Predictions of a model fitted to DFT.

We ran an ML model of the study of adsorption in HSE06+D4 (starting from r2SCAN's structures) on the (100) surface plane of HgP2 [P2_1/c, no. 14] and found that its E_ads(O) from HSE06+D4 is 1.07 eV. We ran ML-DD-r2SCANH with spin-orbit coupling on Ba2YScCoF12 [I4/mmm, no. 139] and found that its estimated electronic band gap is 7.64 eV.